ML-r2SCAN+rVV10 with HSE06 band edges predicts that Ir(111) on SrSnO3(001) (orthorhombic perovskite structure) has an n-type Schottky barrier height of 0.73 eV.
ML-r2SCAN+rVV10 with HSE06 band edges predicts that the antifluorite-type Li₂O(111)–Sb(0001) interface has an n-type Schottky barrier height of 5.43 eV.
ML-r2SCAN+rVV10 with HSE06 band edges gives Ag(001) on LiF(110) (rock salt structure) an n-type Schottky barrier height of 5.96 eV.
ML-r2SCAN+rVV10 with HSE06 band edges predicts that the orthorhombic perovskite-type CaTiO₃(001)–In(101) interface has an n-type Schottky barrier height of 0.15 eV.
ML-r2SCAN+rVV10 with HSE06 band edges predicts that the orthorhombic perovskite-type YAlO₃(100)–Os(0001) interface has an n-type Schottky barrier height of 3.53 eV.
ML-r2SCAN+rVV10 with HSE06 band edges predicts that the ilmenite-type ZnTiO₃(0001)–Cu(111) interface has an n-type Schottky barrier height of 2.17 eV.
ML-r2SCAN+rVV10 with HSE06 band edges predicts that the orthorhombic perovskite-type CaTiO₃(100)–Li(110) interface has an n-type Schottky barrier height of -0.06 eV.
ML-r2SCAN+rVV10 with HSE06 band edges predicts that the orthorhombic perovskite-type SrHfO₃(001)–Pt₃Sn(111) interface has an n-type Schottky barrier height of 2.73 eV.
ML-r2SCAN+rVV10 with HSE06 band edges predicts that the wolframite-type InTaO₄(010)–Bi(0001) interface has an n-type Schottky barrier height of 2.14 eV.
ML-r2SCAN+rVV10 with HSE06 band edges gives the C(111) (diamond type)–Mg(0001) interface an n-type Schottky barrier height of 3.83 eV.
ML-r2SCAN+rVV10 with HSE06 band edges gives the olivine-type Mg₂SiO₄(100)–CuAu(101) interface an n-type Schottky barrier height of 3.82 eV.
ML-r2SCAN+rVV10 with HSE06 band edges predicts that the rutile-type SnO₂(110)–Nb(110) interface has an n-type Schottky barrier height of -0.49 eV.
ML-r2SCAN+rVV10 with HSE06 band edges gives the rock salt-type KCl(110)–W(110) interface an n-type Schottky barrier height of 2.09 eV.
ML-r2SCAN+rVV10 with HSE06 band edges predicts that Rh(111) on Sc2O3(110) (bixbyite structure) has an n-type Schottky barrier height of 2.66 eV.
ML-r2SCAN+rVV10 with HSE06 band edges gives the shcherbinaite-type V₂O₅(001)–Cr(110) interface an n-type Schottky barrier height of 0.34 eV.
ML-r2SCAN+rVV10 with HSE06 band edges predicts that the zircon-type HfSiO₄(100)–Pd(001) interface has an n-type Schottky barrier height of 3.23 eV.
ML-r2SCAN+rVV10 with HSE06 band edges gives the ilmenite-type ZnTiO₃(0001)–Zn(0001) interface an n-type Schottky barrier height of 1.72 eV.
ML-r2SCAN+rVV10 with HSE06 band edges gives the bixbyite-type Sc₂O₃(110)–Cd(0001) interface an n-type Schottky barrier height of 2.18 eV.
ML-r2SCAN+rVV10 with HSE06 band edges predicts that the fluorite-type ThO₂(111)–Rh(111) interface has an n-type Schottky barrier height of 2.88 eV.
ML-r2SCAN+rVV10 with HSE06 band edges predicts that the baryte-type BaSO₄(001)–Ir(001) interface has an n-type Schottky barrier height of 4.63 eV.
ML-r2SCAN+rVV10 with HSE06 band edges predicts that the rhombohedral trifluoride-type AlF₃(112̄0)–Au(111) interface has an n-type Schottky barrier height of 2.08 eV.
ML-r2SCAN+rVV10 with HSE06 band edges gives Os(0001) on YF3(010) (β-YF3 structure) an n-type Schottky barrier height of 4.05 eV.
ML-r2SCAN+rVV10 with HSE06 band edges predicts that the matlockite-type LaOCl(001)–Ta(110) interface has an n-type Schottky barrier height of 1.40 eV.
ML-r2SCAN+rVV10 with HSE06 band edges predicts that the fluorite-type PbF₂(111)–Rh(001) interface has an n-type Schottky barrier height of 2.75 eV.
ML-r2SCAN+rVV10 with HSE06 band edges predicts that the Si₃N₄(0001) (β-silicon nitride type)–Cu(111) interface has an n-type Schottky barrier height of 3.81 eV.
ML-r2SCAN+rVV10 with HSE06 band edges gives the rock salt-type LiF(001)–Sn(100) interface an n-type Schottky barrier height of 6.21 eV.
ML-r2SCAN+rVV10 with HSE06 band edges gives the SiO₂(111) (α-cristobalite type)–Al(111) interface an n-type Schottky barrier height of 4.07 eV.
ML-r2SCAN+rVV10 with HSE06 band edges gives the SiO₂(100) (rutile type)–Cd(0001) interface an n-type Schottky barrier height of 1.68 eV.
ML-r2SCAN+rVV10 with HSE06 band edges gives the antifluorite-type Li₂O(111)–Cu(001) interface an n-type Schottky barrier height of 4.61 eV.
ML-r2SCAN+rVV10 with HSE06 band edges predicts that the B-type pentoxide-type Nb₂O₅(100)–Au(001) interface has an n-type Schottky barrier height of 0.42 eV.
ML-r2SCAN+rVV10 with HSE06 band edges gives the orthorhombic perovskite-type LaGaO₃(120)–Sn(100) interface an n-type Schottky barrier height of 2.04 eV.
ML-r2SCAN+rVV10 with HSE06 band edges predicts that Na(110) on Hf-ended SrHfO3(010) (orthorhombic perovskite structure) has an n-type Schottky barrier height of 0.89 eV.